ML-r2SCAN+U gives triclinic TiCu2AgAu2F9 [P-1, triclinic] an effective mass of electrons of 2.9 m_e. an ML model of a dielectric-dependent hybrid + spin-orbit coupling predicts that β-Al1.25Ga0.75O3/β-Al0.5Ga1.5O3 on β-Al1.25In0.25Ga0.5O3(010) (remark: this method failed a lab check) has a barrier height for electrons going from β-Al1.25Ga0.75O3 to β-Al0.5Ga1.5O3 of -0.84 eV. ML-DFT-r2SCAN gives a single molybdenum impurity atom in body-centered cubic W an impurity solution energy relative to its pure element of -0.11 eV. ML-DFT-r2SCAN gives rhombohedral MgBi2TiO6 [R3, rhombohedral] a B0 of 90 GPa. ML-r2SCAN+rVV10 predicts that I4/mmm Ba2ZrO4(001) on I-42d CuAlS2(101), fit 2 (remark: this method failed a lab check) has a work of separation W_sep of 0.72 J/m². ML-DFT-HSE06 gives rhombohedral V16Sn7SeO56 [R-3, rhombohedral] a predicted band gap of 3.40 eV. ML-r2SCAN+rVV10 predicts that orthorhombic K2ZnCl4 [Pnma, orthorhombic] has an effective mass (holes) of 2.79 m_e. ML-DFT-r2SCAN predicts that a (11-1)-oriented surface of monoclinic SrAl2As2 [P2/m, monoclinic] has a VBM depth below vacuum of 3.57 eV. ML-r2SCAN+rVV10 with HSE06 band edges predicts that monolayer Bi2Te3 supported on Pb(111) (remark: this method failed a lab check) has a φBn of -0.76 eV. ML-DFT-r2SCAN predicts that a neutral Mn monovacancy (VMn) in cubic Mn2RuSi [F-43m, cubic] (Mn-rich chemical potentials) has a formation energy E_f of 0.15 eV. ML-DFT-r2SCAN gives CaZnCo2 [Cmcm] a shear modulus of 33.5 GPa. ML-r2SCAN+rVV10 with HSE06 band edges predicts that Cd(0001) on ZrO2(001) (tetragonal zirconia structure) has a φBn of 0.79 eV.